Machine-learning estimates, not calculations

{"formula": "hexagonal lanthana", "case": "(B(La)–Sr(La)) defect complex", "xc": "ML-HSE06", "pair binding energy for B(La)⁻² + Sr(La)⁻¹ -> (B(La)–Sr(La))⁻³ (energy cost of separating the pair) [eV]": 0}
{"formula": "hafnia", "sg": "Pca21", "case": "Pd hopping between interstitial positions, polar orthorhombic, charge state +2", "xc": "surrogate r2SCAN", "migration barrier [eV]": 2.13}
{"formula": "wurtzite BeO", "sg": "P63mc", "case": "interstitial Cu next to interstitial H", "xc": "ML-estimated HSE06", "pair binding energy for Cu(i)⁺² + H(i)⁺¹ -> (Cu(i)–H(i))⁺³ (energy cost of separating the pair) [eV]": -1.36}
{"formula": "wurtzite AlN", "sg": "P63mc", "case": "O on N's site next to Zr on Al's site", "xc": "surrogate HSE06", "remark": "shallow levels aren't counted", "(0/−1) thermodynamic transition level above the valence band edge [eV]": 4.83}
{"formula": "HfZrO4", "sg": "Pc", "case": "Ti on Zr's site next to interstitial Be, an ordered alloy", "xc": "ML-predicted HSE06", "remark": "shallow levels aren't counted", "(0/−1) thermodynamic transition level above the valence band edge [eV]": 4.7}
{"formula": "3C-silicon carbide", "case": "(Al(Si)–O(i)) defect complex", "xc": "estimated HSE06", "pair binding energy for Al(Si)⁻¹ + O(i)⁰ -> (Al(Si)–O(i))⁻¹ (energy cost of separating the pair) [eV]": 0.09}
{"formula": "monoclinic zirconium dioxide", "sg": "P21/c", "case": "(W(Zr)–Y(Zr)) defect complex", "xc": "ML-predicted HSE06", "pair binding energy for W(Zr)⁻¹ + Y(Zr)⁻¹ -> (W(Zr)–Y(Zr))⁻² (energy cost of separating the pair) [eV]": -0.12}
{"formula": "indium(III) phosphide", "case": "Ni hopping between interstitial positions, charge state 0", "xc": "ML-estimated HSE06", "migration barrier [eV]": 0.7}
{"formula": "c-indium(III) oxide", "case": "(Ca(In)–F(i)) defect complex", "xc": "ML-predicted HSE06", "remark": "shallow levels aren't counted", "(0/−1) thermodynamic transition level above the valence band edge [eV]": 0.9}
{"formula": "low quartz (silicon dioxide)", "case": "Ga-on-Si substitution paired with the vanadium interstitial", "xc": "ML-HSE06", "remark": "shallow levels aren't counted", "(0/−1) thermodynamic transition level above the valence band edge [eV]": 6.58}
{"formula": "h-boron nitride", "sg": "P63/mmc", "case": "(V(B)–K(i)) defect complex", "xc": "surrogate HSE06", "pair binding energy for V(B)⁻² + K(i)⁺¹ -> (V(B)–K(i))⁻¹ (energy cost of separating the pair) [eV]": 5.18}
{"formula": "cubic BAs", "sg": "F-43m", "case": "Be on B's site next to Zn on B's site", "xc": "ML-estimated HSE06", "pair binding energy for Be(B)⁻¹ + Zn(B)⁻¹ -> (Be(B)–Zn(B))⁻² (energy cost of separating the pair) [eV]": -0.47}
{"formula": "silicon nitride", "sg": "P63/m", "case": "Ta hopping between interstitial positions, β-phase, charge state 0", "xc": "surrogate HSE06", "migration barrier [eV]": 1.02}
{"formula": "α-Al2O3", "sg": "R-3c", "case": "Hf on Al's site next to Li on Al's site", "xc": "ML-predicted HSE06", "pair binding energy for Hf(Al)⁰ + Li(Al)⁻² -> (Hf(Al)–Li(Al))⁻² (energy cost of separating the pair) [eV]": 0.38}
{"formula": "diamond (carbon)", "case": "(S(C)–Cl(i)) defect complex", "xc": "ML-estimated HSE06", "remark": "shallow levels aren't counted", "(−1/−2) thermodynamic transition level above the valence band edge [eV]": 5.17}
{"formula": "yttrium trifluoride", "sg": "Pnma", "case": "Ta hopping between interstitial positions, orthorhombic, charge state +2", "xc": "ML-estimated r2SCAN", "migration barrier [eV]": 1.67}
{"formula": "β-gallium(III) oxide", "case": "(Mo(Ga)–Mo(Ga)) defect complex", "xc": "ML-predicted HSE06", "pair binding energy for Mo(Ga)⁺² + Mo(Ga)⁺² -> (Mo(Ga)–Mo(Ga))⁺⁴ (energy cost of separating the pair) [eV]": -1.2}
{"formula": "IGZO", "sg": "P2/m", "case": "(La(In)–Y(In)) defect complex, modeled as an ordered alloy", "xc": "ML-estimated HSE06", "pair binding energy for La(In)⁰ + Y(In)⁰ -> (La(In)–Y(In))⁰ (energy cost of separating the pair) [eV]": 0.07}
{"formula": "titania", "sg": "I41/amd", "case": "Lu hopping between interstitial positions, anatase, charge state +3", "xc": "estimated HSE06", "migration barrier [eV]": 1.52}
{"formula": "zinc-blende AlAs", "sg": "F-43m", "case": "Te on As's site next to interstitial Na", "xc": "surrogate HSE06", "remark": "shallow levels aren't counted", "(+2/0) thermodynamic transition level above the valence band edge [eV]": 1.93}
{"formula": "α-SnO", "sg": "P4/nmm", "case": "In on Sn's site next to Y on Sn's site", "xc": "surrogate HSE06", "pair binding energy for In(Sn)⁻¹ + Y(Sn)⁺¹ -> (In(Sn)–Y(Sn))⁰ (energy cost of separating the pair) [eV]": 0.24}
{"formula": "rutile germania", "sg": "P42/mnm", "case": "(Mg(Ge)–Sn(Ge)) defect complex", "xc": "surrogate HSE06", "remark": "shallow levels aren't counted", "(+1/0) thermodynamic transition level above the valence band edge [eV]": 0.19}
{"formula": "gallium(III) nitride", "case": "C-on-Ga substitution paired with the vanadium interstitial", "xc": "estimated HSE06", "remark": "shallow levels aren't counted", "(+4/+3) thermodynamic transition level above the valence band edge [eV]": 0.94}
{"formula": "zinc-blende SiGe", "sg": "F-43m", "case": "interstitial H next to interstitial K, an ordered alloy", "xc": "ML-estimated HSE06", "pair binding energy for neutral defects (energy cost of separating the pair) [eV]": 1.61}
{"formula": "HfSiO4", "sg": "I41/amd", "case": "Al on Si's site next to interstitial O", "xc": "ML-estimated HSE06", "pair binding energy for Al(Si)⁻¹ + O(i)⁺¹ -> (Al(Si)–O(i))⁰ (energy cost of separating the pair) [eV]": 1.07}
{"formula": "diamond cubic Si", "sg": "Fd-3m", "case": "interstitial C next to interstitial Fe", "xc": "surrogate HSE06", "pair binding energy for C(i)⁰ + Fe(i)⁺¹ -> (C(i)–Fe(i))⁺¹ (energy cost of separating the pair) [eV]": 1.09}
{"formula": "CuAu-type In0.5Ga0.5As", "case": "(F(As)–F(As)) defect complex, modeled as an ordered alloy", "xc": "estimated HSE06", "remark": "shallow levels aren't counted", "(+2/+1) thermodynamic transition level above the valence band edge [eV]": 0.51}
{"formula": "cubic yttria", "case": "(Cl(O)–La(Y)) defect complex", "xc": "ML-HSE06", "pair binding energy for Cl(O)⁻¹ + La(Y)⁰ -> (Cl(O)–La(Y))⁻¹ (energy cost of separating the pair) [eV]": 0.28}
{"formula": "zinc blende ZnS", "case": "(Ga(S)–Be(i)) defect complex", "xc": "surrogate HSE06", "pair binding energy for n-type limit, E_F = E_c (energy cost of separating the pair) [eV]": 0.02}
{"formula": "cubic cerium dioxide", "case": "(Na(Ce)–Nb(Ce)) defect complex", "xc": "surrogate HSE06", "remark": "shallow levels aren't counted", "(+1/0) thermodynamic transition level below the conduction band edge [eV]": 2.73}
{"formula": "tetragonal SrTiO3", "sg": "I4/mcm", "case": "Nb on Sr's site next to interstitial Ni", "xc": "ML-estimated HSE06", "remark": "shallow levels aren't counted", "(+4/+3) thermodynamic transition level above the valence band edge [eV]": 2.18}
{"formula": "titanium monocarbide", "sg": "Fm-3m", "case": "C-vacancy-assisted migration of C-site Zr, rock-salt", "xc": "surrogate r2SCAN", "migration barrier [eV]": 4.97}